According to ML-r²SCAN+U, CuZn11Mo12O48 (space group P1, #1) has a ΔHf of -1.9 eV per atom.